Estimated by a model fitted to DFT

- I4/mmm TiAl3(001) on Pbcn Mo2C(111): estimated r2SCAN+rVV10 work of separation 3.9 J/m²
- P63/mcm Zr5Al3C(0001) on R-3m PdCoO2(0001): estimated r2SCAN+rVV10 work of separation 5.4 J/m²